Calculated results with some random noise added

1. HfO2 (Pca21), Ta on Hf's site next to interstitial H: approximate HSE06 binding energy for E_F pinned at the host's own trapped hole's level -0.35 eV
2. cuprite Cu2O, Mg at a Cu site: approximate HSE06 transition level below conduction band (+1/0) 0.82 eV